ML-r²SCAN gives Pt9Zn2Ga [#123] a longitudinal sound speed of 4.3 km/s. ML-r²SCAN+U gives NiCaO4 [#65] a longitudinal sound speed of 6.6 km/s. ML-r²SCAN gives Mg2Zn5 [Ibam] a longitudinal sound speed of 4.4 km/s. ML-r²SCAN predicts that Y3PtAu2Sc3 [#189] has a longitudinal sound speed of 3.7 km/s. ML-r²SCAN gives Ca8Sn3WSeN [Cmcm] a longitudinal sound speed of 4.6 km/s. ML-r²SCAN gives Zr2TiCu4Si4 [Immm] a longitudinal sound speed of 6.6 km/s. ML-r²SCAN predicts that Hf4CuPb [#12] has a longitudinal sound speed of 3.7 km/s. ML-r²SCAN predicts that In3MoMn8 [#1] has a longitudinal sound speed of 4.3 km/s. ML-r²SCAN+rVV10 gives TmTh7Te9O7 [#137] a longitudinal sound speed of 3.9 km/s. ML-r²SCAN predicts that Ru5InMn4 [#123] has a longitudinal sound speed of 5.8 km/s. ML-r²SCAN predicts that Na3RuO4(OH)2 [#2] has a longitudinal sound speed of 4.6 km/s. ML-r²SCAN+U gives Y2CoO4 [Cmce] a longitudinal sound speed of 6.5 km/s. ML-r²SCAN predicts that CrTa4Al [#216] has a longitudinal sound speed of 4.5 km/s. ML-r²SCAN gives IrRh2Ga3 [#123] a longitudinal sound speed of 5.1 km/s. ML-r²SCAN predicts that Pd6VSb2 [P-62m] has a longitudinal sound speed of 4.3 km/s. ML-r²SCAN gives Hf2Rh3 [Fdd2] a longitudinal sound speed of 4.5 km/s.